PtSe$_2$(0001)/BaO$_2$H$_2$(001) contact by ML-r2SCAN+rVV10 with HSE06 band edges (remark: this method failed a lab check) → E$_c$ − E$_F$ at the interface 4.98 eV
hafnium titanium germanide (HfTi$_2$Ge$_3$) (P$\bar{3}$m1), (01$\bar{1}$2)-oriented surface by an ML model of the study of adsorption in HSE06 (starting from r2SCAN's structures) → energy of hydrogen adsorption with the Heyd–Scuseria–Ernzerhof (HSE06) functional -0.12 eV
Ag2ZnGeSe2S2 (C2), (110) surface by ML-r2SCAN+rVV10 → γ$_{surf}$ 0.52 J m⁻²
calcium tantalum nitride (Ca$_2$TaN$_3$) (Cmc2$_1$), (3 1 0)-oriented surface, from the bulk band edges by ML-r2SCAN meta-GGA → VBM depth below vacuum 3.73 eV
Ca2EuAs2O8 (R-3m, #166) by ML-HSE06 hybrid DFT → estimated band gap E$_g$ 2.13 eV
amorphous SiO$_2$/HfO$_2$ with a mixed-oxide dipole layer (75% Po, 25% Mo) by ML-r2SCAN meta-GGA (remark: a learned potential made the glass; this method failed a lab check; the HfO2 is largely crystalline) → ΔVt -0.862 V
MgCoRu2C (P4/mmm) by ML-r2SCAN meta-GGA → estimated band gap E$_g$ 0.00 eV
calcium silver germanide (Ca$_2$AgGe$_2$) (C2/m) by ML-r2SCAN meta-GGA → estimated band gap E$_g$ 0.00 eV
67.5MgO-32.5Al$_2$O$_3$ glass (mol%) by ML-r2SCAN+rVV10 (remark: a learned potential made the glass) → density 3.01 g/cm³
Mn$_4$Cd$_6$In$_5$Rh$_5$ intermetallic (P4/mmm) by ML-r2SCAN meta-GGA → formation enthalpy -0.26 eV/atom
RuO$_2$(110)/YCuO$_2$(11$\bar{2}$0) contact by ML-r2SCAN+rVV10 with HSE06 band edges (remark: this method failed a lab check) → E$_c$ − E$_F$ at the interface 3.09 eV
Cu (Pm-3n), dilute W solute by ML-r2SCAN meta-GGA → heat of solution ΔH$_{sol}$ from the pure element 2.51 eV
KScO2 (R-3m) by ML-r2SCAN+U (remark: without LO-TO splitting) → top zone-centre optical mode 546 cm^-1
strontium silver scandium sulfide (SrAgScS$_3$) (P2$_1$/m), antisite Ag on the Sr sublattice by ML-HSE06 hybrid DFT (remark: further charges may be stable) → (0/-1) level relative to the valence band maximum 0.01 eV
cadmium tin sulfide (CdSnS$_2$) (I$\bar{4}$2d) by ML-HSE06 hybrid DFT → ε$_∞$ 7.16
hafnium osmium sulfide (HfOsS$_4$) (Pmma), (0 1 2)-oriented surface by ML-r2SCAN+D4 → VBM depth below vacuum 5.64 eV